These calculated values have been blurred a little, so none is exact.

The approximate HSE06 hybrid DFT prediction for the migration barrier for 3D percolation of N migration by the vacancy mechanism in MgO (Fm-3m, rock-salt, on O's site, paired with a vacancy of O, charge -1) is 5.3 eV.
Question: For Ge hopping between interstitial positions in titanium(IV) oxide (TiO2) (I41/amd, anatase, net charge +4), what is the migration barrier for 3D percolation in approximate r2SCAN meta-GGA? Answer: about 1.56 eV.
The value we adopt for the approximate r2SCAN meta-GGA migration barrier for 3D percolation of diffusion of the La_{Y}-V_{Y} complex in yttrium sesquioxide (Y2O3) (Ia-3, bixbyite, triply negative) is 2.4 eV.
The approximate r2SCAN meta-GGA data give the Em in the (0 0 1) plane for Au migration by the interstitial mechanism in La2O3 (P-3m1, hexagonal, charge +1) as 0.75 eV.
[approximate r2SCAN meta-GGA] The energy barrier for migration along [1 0 1] for Cr hopping between interstitial positions in hafnium(IV) oxide (HfO2) (P21/c, monoclinic, triply positive, unpaired electrons: 3) is about 2.7 eV.
This section concerns diffusion of the Ga_{Ni}-V_{Ni} complex in nickel monosilicide (NiSi) (Pnma, orthorhombic), whose energy barrier for migration along [0 1 0] in approximate r2SCAN meta-GGA is about 2.5 eV.
The approximate r2SCAN meta-GGA number for the energy barrier for migration along [0 0 1] of Co migration by the interstitial mechanism in HfO2 (Pca21, polar orthorhombic, charge +3) (remark: At the highest saddle the closed shell isn't the lowest electronic state; If the spin changes on the way, to 4 unpaired electrons, the barrier in r2SCAN could be as low as 2.86 eV; If the spin changes on the way, to 4 unpaired electrons, the barrier in HSE06 could be as low as 2.84 eV; If the spin changes on the way, to 2 unpaired electrons, the barrier in r2SCAN in the smaller cell could be as low as 3.11 eV) is about 3.59 eV.
Estimated migration barrier for 3D percolation for diffusion of the Cu_{Zn}-V_{Zn} complex in zinc monosulfide (ZnS) (F-43m, zinc-blende, doubly negative, unpaired electrons: 1) (approximate r2SCAN meta-GGA): 1.05 eV.
